Formula  Functional  Remark  Ideal work of separation [J/m2]
2L-LiTa2O4(OH)  ML-r2SCAN+rVV10  this method failed a lab check  0.55
2L-WSe2  ML-r2SCAN+rVV10  this method failed a lab check  0.35
2L-Pt2PdSe4  ML-r2SCAN+rVV10  this method failed a lab check  0.53
bilayer La2TeI2  ML-r2SCAN+rVV10  this method failed a lab check  0.21
bilayer CrCuAs2S6  ML-r2SCAN+rVV10  this method failed a lab check  0.29
2L-TiGeTe  ML-r2SCAN+rVV10  this method failed a lab check  0.46
2L-InSb2Se4Cl  ML-r2SCAN+rVV10  this method failed a lab check  0.33
2L-Zr3Se2  ML-r2SCAN+rVV10  this method failed a lab check  0.45
bilayer AlSiS  ML-r2SCAN+rVV10  this method failed a lab check  0.24
bilayer TaFeSe3  ML-r2SCAN+rVV10  this method failed a lab check  0.31
2L-Ta2PtS6  ML-r2SCAN+rVV10  this method failed a lab check  0.34
2L-InSiS3  ML-r2SCAN+rVV10  this method failed a lab check  0.24
2L-TeO2  ML-r2SCAN+rVV10  this method failed a lab check  0.45
2L-Sb2Si2O  ML-r2SCAN+rVV10  this method failed a lab check  0.29
bilayer ZnRhSe4  ML-r2SCAN+rVV10  this method failed a lab check  0.53
2L-TlSiTe3  ML-r2SCAN+rVV10  this method failed a lab check  0.31